| Crystal | Symmetry | Theory | Heat of formation [eV per atom] |
|---|---|---|---|
| Cu5InSi2Se8 | Pmn2_1, #31 | ML-r²SCANh | -0.46 |